ZrAlBON glass (17.1 at.% Zr, 12.6 at.% Al, 11 at.% B, 38.5 at.% O and 20.7 at.% N) was studied in ML-r2SCAN+rVV10 (remark: a learned potential made the glass), where its elastic modulus equals 136 GPa.
MoIr on ZnO(0001) was studied in ML-r2SCAN with HSE06 band edges (remark: this method failed a lab check), where its Φ$_{Bn}$ equals 0.44 eV.